{"formula": "CaZnSi2O6", "sg": "C2/c, No. 15", "case": "Li atom occupying a Zn lattice site (LiZn), at the chemical potential limit most favorable to the defect", "xc": "ML-r2SCAN with HSE06 band edges", "remark": "further charges may be stable", "ΔHf (EF = E_VBM + Eg/2) [eV]": -0.14}
{"formula": "yttrium aluminum lanthanum silicon oxide glass (Y0.37Al0.35La0.24Si0.04O1.52)", "xc": "an ML model of a learned potential", "volumetric mass density [g cm⁻³]": 4.69}
{"formula": "CuMgS2 (copper magnesium sulfide)", "sg": "P3m1, No. 156", "xc": "ML-GW (G₀W₀@r2SCAN)", "predicted bandgap energy [eV]": 0.45}
{"formula": "kieserite-type CoSeO4·H2O", "xc": "ML-r2SCAN+U", "remark": "without LO-TO splitting", "ω_max(Γ) [1/cm]": 3421}
{"formula": "LaMn2NTe2", "sg": "Imm2, No. 44", "xc": "ML-r2SCANh", "ion-clamped dielectric constant": 8.2}
{"formula": "F-43m ScPdSb(100) on Pnma LaGaO3(110)", "xc": "ML-r2SCAN+rVV10 with HSE06 band edges", "valence band offset of ScPdSb with respect to LaGaO3 [eV]": 4.00}
{"formula": "aluminum containing dissolved tungsten at 450 kelvin", "xc": "ML-r2SCAN meta-GGA", "free energy of grain boundary segregation [eV]": -0.36}
{"formula": "1L arsenene on an Ag(100) electrode", "xc": "ML-r2SCAN+rVV10", "unrelaxed separation energy per unit area [J/m²]": 0.82}